Machine-learning estimates, not calculations

## P63/mmc Os (10-10) covered by Pnma SrRuO3 (010)
ML-estimated r²SCAN+rVV10 results
W_sep: 3.98 J/m^2

## Pm-3m LaZn (100) covered by R-3m MoB2 (10-14)
ML-estimated r²SCAN+rVV10 results
W_sep: 3.15 J/m^2